Estimates, from a fitted model

For each compound: ML-estimated band gap E_g [electronvolts]; ML-estimated Debye temperature [K]; ML-estimated thermal conductivity κ [W/(m K)]
In2B(VO4)3 | 2.93 395 3.95
RbLaZn2Cl2O3 | 5.01 251 1.57
La2Se0.1S0.9O6 | 5.86 375 2.93
TbP2BiO8 | 4.39 394 2.01
TlSb3PbS6 | 1.46 182 0.65
CuAl0.38Ga0.62O2 | 2.73 520 5.3
Sn0.07Ge0.93 | 0.54 340 9.6
Cs3Bi0.77Sb1.23Br9 | 2.39 127 0.253
Cs2AgBi0.2Sb0.8Br6 | 2.14 139 0.358
V4SiS4Se4 | 0.47 316 1.78
Rb2Ag0.8Cu0.2Sb | 1.33 135 0.70
MnGe0.9Si0.1O4 | 2.25 533 6.9
KPrGeS4 | 3.16 223 1.16
Na3Sb2Br9 | 2.70 145 0.444
Ni2Si0.92Ge0.08O4 | 4.44 663 6.7
CoIn0.01Ga1.99S4 | 1.94 290 4.46
CeV2O9 | 2.10 290 2.58
CuNiC3.96S0.04N4 | 2.64 255 3.53
ErNbO4 | 4.95 432 2.92
LiCaO | 2.26 435 45.0
RbBa2Ta3N2O7 | 2.41 387 2.15
TeMo0.75S0.25O5 | 3.14 290 1.49
Hf0.16Ti0.84Se2 | 0.08 226 2.68
Cs2Ga2P2Se9 | 2.40 161 0.80